{"formula": "Co5Ge6Pt5", "sg": "#193", "xc": "ML-r2SCAN meta-GGA", "mean linear CTE at 300 K [×10⁻⁶ K⁻¹]": 13}
{"formula": "LiGa2PS2", "sg": "#119", "xc": "ML-HSE06 with spin-orbit coupling where it matters, averaged at 300 K, over all directions", "average hole effective mass (HSE06) [m_0]": 0.8}
{"formula": "Ga3BAs4", "sg": "#121", "xc": "ML-r2SCAN+rVV10", "electron effective mass m* [m_0]": 0.22}
{"formula": "(10-1)-oriented PTeSe3 surface", "sg": "#2", "xc": "ML-r2SCAN+rVV10", "valence band maximum below the vacuum level [eV]": 5.4}